Machine-learning estimates, not calculations

We ran ML-HSE06 on Ga on Al's site next to interstitial K in θ-Al2O3 and found that its complex binding energy with E_F at mid-gap is 0.06 eV. When K at a site normally held by Si immediately neighbouring the F interstitial in 4H-SiC is calculated with ML-estimated HSE06 (remark: shallow levels aren't counted), the transition level above valence band (-1/-2) is 1.54 eV. When a nearest-neighbor pair of a Co atom at an interstitial site and substitutional Ag on the Si sublattice in diamond cubic Si (space group Fd-3m) is calculated with ML-HSE06, the binding energy at E_F = mid-gap is 0.88 eV. We ran ML-predicted r2SCAN on the Cu_Ti-V_Ti pair in charge state -6 in TiO2 (rutile) and found that its migration barrier is 1.6 eV. When the Y_Mg-Mn_i pair in rock-salt MgO is calculated with ML-HSE06 (remark: shallow levels aren't counted), the transition level above valence band (+2/+1) is 4.01 eV. When niobium migration by the vacancy mechanism in TaC (space group Fm-3m) (rock-salt, on C's site, paired with a vacancy of C) is calculated with ML-predicted r2SCAN, the activation energy for migration is 4.11 eV. We ran ML-estimated HSE06 on a nearest-neighbor pair of substitutional zirconium on the gallium sublattice and iodine on the antimony site in zinc-blende GaSb (remark: shallow levels aren't counted) and found that its position of the +3/+1 level above the VBM is 0.25 eV. We ran ML-estimated HSE06 on a complex of tungsten at a gallium site and a missing nitrogen atom in wurtzite GaN (remark: shallow levels aren't counted) and found that its 0/-1 level relative to the VBM is 3.05 eV. When the 0 state of Mo atom at an interstitial site in GeO2 (rutile) is calculated with ML-predicted HSE06, the migration barrier is 1.7 eV. We ran surrogate HSE06 on a single Mg atom replacing C with interstitial Ni as its nearest neighbour in diamond (remark: shallow levels aren't counted) and found that its transition level above valence band (0/-1) is 2.91 eV. We ran ML-predicted HSE06 on F on O's site next to interstitial Cu in polar orthorhombic HfO2 (space group Pca21) (remark: shallow levels aren't counted) and found that its +3/+2 charge-state transition energy above the VBM is 2.07 eV. We ran estimated HSE06 on the C_As-V_As pair carrying total charge +2 in GaAs (zinc-blende) and found that its migration barrier is 2.22 eV. We ran ML-predicted HSE06 on Mg at a site normally held by B paired with C substituting for N at nearest-neighbour distance in c-BN and found that its equilibrium binding energy at mid-gap is -1.79 eV. We ran ML-HSE06 on a nearest-neighbor pair of the Te vacancy and F substituting for Te in zinc-blende ZnTe (remark: shallow levels aren't counted) and found that its distance of the +3/+1 level below the conduction band is 1.51 eV. We ran surrogate HSE on interstitial vanadium complexed with Hf substituting for Ga in CuAu-I ordered InGaAs₂ (space group No. 115) (an ordered alloy) (remark: shallow levels aren't counted) and found that its transition level above valence band (+2/+1) is 0.55 eV. When Ga at a site normally held by Si adjacent to interstitial H in β-Si3N4 (space group P63/m) is calculated with ML-HSE06, the energy lowering upon pairing, Ga_Si(-1) + H_i(-1) → Ga_Si–H_i(-2) is -0.46 eV.